Surrogate-model predictions for real and hypothetical materials.

Crystal	Space group	Case	Method	Remark	Result
Ba9Bi4PtSe14	P212121	-	ML-r2SCAN+rVV10	without LO-TO splitting	maximum zone-center phonon frequency (no LO-TO splitting) 200 cm-1
β-Al0.75Ga1.25O3/β-AlIn0.5Ga0.5O3 on β-In0.25Ga1.75O3(010)	-	-	an ML model of a dielectric-dependent hybrid+SOC	this method failed a lab check	conduction band offset of β-AlIn0.5Ga0.5O3 with respect to β-Al0.75Ga1.25O3 -0.6 eV
La11Al9.5P8.4B7.7O63.4 glass	-	-	ML-r2SCAN+rVV10	a learned potential made the glass	mass density 4.0 g cm⁻³
Li4SrCdTe4	I222, orthorhombic	-	ML-r2SCAN+rVV10	-	elastic shear modulus 16 GPa
Ga-terminated Ti2GaC(0001) with a Cr(110) overlayer	-	-	ML-r2SCAN+rVV10	this method failed a lab check	interfacial cleavage energy 3.6 J/m^2
(SeF3)(BrF4)	I222, orthorhombic	(100) surface	ML-r2SCAN+rVV10	-	surface formation energy 0.1 J/m^2
Ti6Ni5Pt	P-1	-	ML-r2SCAN	-	incompressibility 171 GPa
junction between Ba0.5Pb0.5Ti0.5Ge0.5O3 and BaSn0.5Ge0.5O3, coherently strained to (001)-oriented BaHf0.75Ge0.25O3	-	-	an ML model of a dielectric-dependent hybrid+SOC	this method failed a lab check	conduction band offset of BaSn0.5Ge0.5O3 with respect to Ba0.5Pb0.5Ti0.5Ge0.5O3 -2.3 eV
Ir(111)/Ge2Sb2Te5(0001) interface	-	-	ML-r2SCAN+rVV10 with HSE06 band edges	this method failed a lab check	electron Schottky barrier 0.1 eV
LaBO3	R-3c	O migration by the vacancy mechanism, charge: -2, path: the easiest	ML-r2SCAN on a learned potential's paths	-	migration barrier Em 0.5 eV
CsLiAg2Br4	I-42m	-	ML-HSE06	-	predicted energy band gap 3.0 eV
SrAlFe4GeO9	P21, monoclinic	-	ML-r2SCAN	without LO-TO splitting	maximum zone-center phonon frequency (no LO-TO splitting) 805 cm-1
ZrGe2(010)/TmIn3(100)	-	-	ML-r2SCAN+rVV10	this method failed a lab check	work of separation (WoS) 2.4 J/m^2
Rb2Na4Co2O5	P42/mnm, tetragonal	-	ML-r2SCAN+U	-	elastic shear modulus 18 GPa
Mg3Mn2Ni4	P-1	(120) surface	ML-r2SCAN	-	surface formation energy 1.6 J/m^2
Sr2AlTaO6	Fm-3m, cubic	-	ML-r2SCAN+rVV10	-	electron effective mass m* 1.0 mₑ